Estimates only: a machine-learned model predicted what each named method would give, and no value below is a calculation or measurement. Some random noise has been added.

Our ML-predicted HSE06 estimate of the trapping energy (energy released when the neutral cluster binds one more neutral interstitial) for the Pd interstitial added to a vacancy decorated with one C on adjacent substitutional sites in silicon is about 4.0 eV.
In ML-predicted HSE06, the neutral complex binding energy associated with a substitutional Bi atom and one Al atom in an interstitial position on neighbouring sites in silicon is about -0.2 eV.
The ML-predicted HSE06 result for the neutral-pair binding energy of SiGe, ordered as zinc blende (the real alloy is random) with a single Ag interstitial sitting right next to substitutional Li on the Si site is 3.1 eV.
Applied to the 1NN complex of Hf at an interstitial site with Ba on a host lattice site in germanium, ML-predicted HSE06 gives the pair binding energy (neutral charge states, negative if unbound) as 2.5 eV.
The ML-predicted HSE06 trap binding energy (last interstitial only, all species neutral, positive if trapped) for an interstitial O atom held at a complex of one vacancy and four Zn on adjoining lattice sites in silicon is 1.5 eV.
